Ni2BaAs2 in #12 was studied in ML-DFT-HSE06, where its predicted band gap equals 0.00 eV.